C7H7ClN2 (P-1) | ML-r2SCAN+rVV10 | m*_DOS,h 8 m_e
RuBr3Cl (Cmcm) | ML-r2SCAN+rVV10 | m*_DOS,h 5 m_e
ordered Ba3ZrVSe4.5S1.5 (P-1) | ML-r2SCAN+rVV10 | m*_DOS,h 7 m_e
Sr2BHO3 (I4mm) | ML-DFT-r2SCAN | m*_DOS,h 3.0 m_e
LiGdW2O8 (P21/c) | ML-DFT-r2SCAN | m*_DOS,h 6 m_e
RaBrF (P2_12_12_1) | ML-r2SCAN+rVV10 | m*_DOS,h 8 m_e
YLaTe3 (Cmcm) | ML-DFT-r2SCAN | m*_DOS,h 0.5 m_e
Mo25H28P2O12S2 (P1) | ML-r2SCAN+rVV10 | m*_DOS,h 7 m_e
ZrHf2Mg3N6 (C2/m) | ML-DFT-r2SCAN | m*_DOS,h 1.2 m_e
La3AlIn2O9 (Imma) | ML-DFT-r2SCAN | m*_DOS,h 1.9 m_e
MoSeCl (F-43m) | ML-DFT-r2SCAN | m*_DOS,h 20 m_e
Sn3Ba3K4Cs2O12 (Cm) | ML-DFT-r2SCAN | m*_DOS,h 9 m_e
Cs2NaMnH6 (I4/mmm) | ML-r2SCAN+U | m*_DOS,h 8 m_e
ordered BeTe0.25S0.75 (R-3m) | ML-r2SCAN+rVV10 | m*_DOS,h 1.9 m_e
K4TiO4 (I-4) | ML-DFT-r2SCAN | m*_DOS,h 18 m_e
IrNa2K3Br6 (C2/m) | ML-r2SCAN+rVV10 | m*_DOS,h 14 m_e
PaZn2Cl8 (P-1) | ML-r2SCAN+rVV10 | m*_DOS,h 21 m_e
C8H8Br2N2O3 (Cc) | ML-r2SCAN+rVV10 | m*_DOS,h 9 m_e
SnSrI4 (C2/m) | ML-r2SCAN+rVV10 | m*_DOS,h 1.5 m_e
PdHg8Sr7O4F24 (P-62m) | ML-DFT-r2SCAN | m*_DOS,h 12 m_e
AcNaP4O12 (P2_1/c) | ML-DFT-r2SCAN | m*_DOS,h 13 m_e
CoCeLi2O4 (I-42m) | ML-r2SCAN+U | m*_DOS,h 8 m_e
C14H16O4S (C2/c) | ML-r2SCAN+rVV10 | m*_DOS,h 10 m_e
SrSb2F12 (C2) | ML-r2SCAN+rVV10 | m*_DOS,h 24 m_e